{"compound": "Zn(0001) on MgCO3(10−14) (calcite structure)", "method": "ML-r²SCAN+rVV10 with HSE06 band edges", "electron barrier [eV]": 2.54}
{"compound": "Ir (111)/BaO-ended BaSnO3 (001) interface", "method": "ML-r²SCAN+rVV10 with HSE06 band edges", "electron barrier [eV]": 0.33}